# Neural-network predictions for materials that may not exist (not calculations)

compound  method  adsorption energy of H by HSE06 [eV]
chalcopyrite GaAlP2 (310)  an ML model of the study of adsorption in HSE06 (starting from r2SCAN's structures)  0.24